Approximate values from a learned model for known or invented materials (not simulated directly)

With ML-HSE06, we obtain for NiAu5As4 (C2/m, no. 12) an estimated band gap of 0.00 eV.
Calculations on SrSn4O9 (P321) with ML-HSE06 yield an estimated band gap of 3.79 eV.
Calculations on ordered Ca3Al1.25Ga3.75SbAs (Pmm2, no. 25) with ML-HSE06 yield an estimated band gap of 0.00 eV.
Calculations on BaSrInO3Cl (P4/nmm, no. 129) with ML-HSE06 yield an estimated band gap of 3.65 eV.
Calculations on Zn3PtO5 (P-1) with ML-HSE06 yield an estimated band gap of 2.67 eV.
With ML-HSE06, we obtain for K2PdBr4Cl2 (C2/m, no. 12) an estimated band gap of 1.48 eV.
Calculations on Rb2BiSbTe4 (R-3m, no. 166) with ML-HSE06 yield an estimated band gap of 1.21 eV.
With ML-HSE06, we obtain for Cs3Tl2PuO6 (C2/m) an estimated band gap of 2.50 eV.
Calculations on TlAc2PaS6 (R3) with ML-HSE06 yield an estimated band gap of 2.47 eV.
With ML-HSE06, we obtain for ordered K0.8Rb0.05Na0.15H (P-1, no. 2) an estimated band gap of 4.19 eV.
Calculations on K2MgH4 (Cmcm, no. 63) with ML-HSE06 yield an estimated band gap of 4.44 eV.
With ML-HSE06, we obtain for KRbCoPt2Se4 (Fmmm, no. 69) an estimated band gap of 1.65 eV.
Calculations on Ba5Si2N6 (P212121, no. 19) with ML-DD-r2SCANH with spin-orbit coupling yield an estimated band gap of 2.76 eV.
With ML-HSE06, we obtain for GaCuAu6O8 (R-3m) an estimated band gap of 0.00 eV.
With ML-HSE06, we obtain for ordered Na0.5Li0.5CeBiO4 (P-1, no. 2) an estimated band gap of 3.13 eV.
Calculations on Ag3Br2ClO (Ama2, no. 40) with ML-HSE06 yield an estimated band gap of 0.00 eV.
With ML-PBE0, we obtain for CuAl3O5 (P-3m1, no. 164) an estimated band gap of 4.57 eV.
Calculations on KTl7Pb2O7 (P21/c) with ML-HSE06 yield an estimated band gap of 1.80 eV.
Calculations on NaTlGa2Te3Se (P21, no. 4) with ML-HSE06+D3 yield an estimated band gap of 1.94 eV.
With ML-HSE06, we obtain for K5Zr2Zn2Ni2Se2S9 (C2, no. 5) an estimated band gap of 1.40 eV.
Calculations on Mg5Sc2Sn3Se9O41 (P1) with ML-HSE06 yield an estimated band gap of 4.92 eV.
Calculations on GaCr3Te6 (P3m1, no. 156) with ML-HSE06 yield an estimated band gap of 0.00 eV.
With ML-HSE06, we obtain for RbAsS2 (C2/m, no. 12) an estimated band gap of 2.38 eV.
Calculations on YbInO4 (P2/c, no. 13) with ML-HSE06 yield an estimated band gap of 3.17 eV.